Estimates, from a fitted model

For each compound: ML-estimated enthalpy of formation [eV atom⁻¹]; ML-estimated incompressibility [gigapascals]; ML-estimated highest optical phonon frequency [cm⁻¹]; ML-estimated heat conductivity [W/(m K)]; ML-estimated melting point [kelvin]
aluminum sulfide AlS is -1.2 31.9 478 11.6 1400
intermetallic Mn₃V is -0.17 126 290 14.1 1600
barium palladium oxide Ba₃PdO is -1.4 32.4 191 2.58 1100
intermetallic InAg is -0.07 68 145 68 670
Cs3YbO3 is -2.2 31.4 499 0.95 1200
Co₃Tl₂S₆O₁₈ is -1.4 41.7 1167 1.97 900
Dy₂Te₇O₁₇ is -1.7 46.7 802 1.28 1200
AlZnSiO₄F is -3.0 143 1020 4.43 1700
IF₃ is -1.3 13.5 601 1.14 350
ClH₂NaO is -1.5 22.6 2468 1.85 580
intermetallic Ni₂Sn is -0.23 156 255 29.7 1300
Rb3Li(MoSe4)2 is -0.9 14.7 412 0.94 890
Te₃P₂ is 0.04 27.5 326 1.65 640
titanium lead chloride TiPb₂Cl is -0.56 45.7 215 8.8 960
potassium aluminum bromide K₂AlBr₅ is -1.8 11.6 394 0.57 640
Cs₂Se₃O₁₀ is -1.1 17.8 966 1.38 620
cubic scandium cadmium oxide Sc₂CdO₄ (Fd-3m) is -3.2 168 632 7.3 2300
lithium aluminum fluoride LiAlF₄ is -3.7 77 687 7.0 990
LaAl4 is -0.39 74 363 29.9 1500
cubic magnesium antimonide Mg₃Sb (Pm-3m) is -0.30 39.6 237 31.2 1100
yttrium arsenide Y₄As₃ is -1.5 84 243 2.57 2300
cobalt chloride CoCl₃ is -0.9 23.1 382 1.89 520
PtAg2GeS4 is -0.34 59 409 0.69 1000
tantalum vanadium oxide Ta₆V₂O₇ is -2.1 240 624 7.4 2300